# Properties predicted by machine learning for possibly hypothetical materials (not first-principles results)

ML-DD-r2SCANH with spin-orbit coupling predicts that BaHfGe3O9 (space group P-3m1, trigonal) has a DD-r²SCANH E_g(min. direct) − E_g(fundamental) of 0.096 eV. ML-DD-r2SCANH with spin-orbit coupling predicts that RbAl3Te2S3 (space group Cm, monoclinic) has a DD-r²SCANH E_g(min. direct) − E_g(fundamental) of 0.088 eV. ML-DD-r2SCANH with spin-orbit coupling gives Ba6SiGe3Te12S2 (space group Cc) a DD-r²SCANH E_g(min. direct) − E_g(fundamental) of 0.025 eV. ML-DD-r2SCANH gives Li4VO4Br (space group Cc) a DD-r²SCANH E_g(min. direct) − E_g(fundamental) of 0.055 eV. ML-DD-r2SCANH with spin-orbit coupling predicts that AlTe (space group P63/mmc, hexagonal) has a DD-r²SCANH E_g(min. direct) − E_g(fundamental) of 0.960 eV. ML-DD-r2SCANH with spin-orbit coupling gives ordered GeTe0.5Se0.5 (space group Pmc21, orthorhombic) a DD-r²SCANH E_g(min. direct) − E_g(fundamental) of 0.120 eV. ML-DD-r2SCANH gives Ti4SnO10 (space group P-421m) a DD-r²SCANH E_g(min. direct) − E_g(fundamental) of 0.017 eV. ML-DD-r2SCANH gives AgHF2 (space group I4/mcm, tetragonal) a DD-r²SCANH E_g(min. direct) − E_g(fundamental) of 0.293 eV. ML-DD-r2SCANH with spin-orbit coupling gives Cs2Na10Te3Se3 (space group P-1) a DD-r²SCANH E_g(min. direct) − E_g(fundamental) of 0.005 eV. ML-DD-r2SCANH with spin-orbit coupling gives MgBaGeSiN4 (space group Pc, monoclinic) a DD-r²SCANH E_g(min. direct) − E_g(fundamental) of 0.112 eV. ML-DD-r2SCANH with spin-orbit coupling gives Na3HoSi6O15 (space group Pbca, orthorhombic) (remark: 4f levels left out) a DD-r²SCANH E_g(min. direct) − E_g(fundamental) of 0.003 eV. ML-DD-r2SCANH gives K2BeAlSiS5 (space group P21, monoclinic) a DD-r²SCANH E_g(min. direct) − E_g(fundamental) of 0.073 eV. ML-DD-r2SCANH with spin-orbit coupling gives UVO3(AsO4)(MoO4) (space group P-1, triclinic) a DD-r²SCANH E_g(min. direct) − E_g(fundamental) of 0.016 eV. ML-DD-r2SCANH with spin-orbit coupling gives BaPtTeO6 (space group P312) a DD-r²SCANH E_g(min. direct) − E_g(fundamental) of 0.066 eV. ML-DD-r2SCANH with spin-orbit coupling gives V2PCl6O3F3 (space group Cm, monoclinic) a DD-r²SCANH E_g(min. direct) − E_g(fundamental) of 0.007 eV. ML-DD-r2SCANH with spin-orbit coupling gives ordered SrAs1.5P8.5 (space group P21, monoclinic) a DD-r²SCANH E_g(min. direct) − E_g(fundamental) of 0.074 eV.